Approximate values from a learned model for materials that may not exist (not first-principles results):

BaLaAg3 (space group Cmcm), (100) surface
functional: ML-r2SCAN
surface energy: 0.7 J/m²

RhRu2YC (space group #29), (010)-oriented surface
functional: ML-r2SCAN
surface energy: 2.2 J/m²

Cu3La4Sb8 (space group #111), (201)-oriented surface
functional: ML-r2SCAN
surface energy: 0.8 J/m²

NbAuIn (space group #216), (111)-oriented surface
functional: ML-r2SCAN
surface energy: 0.9 J/m²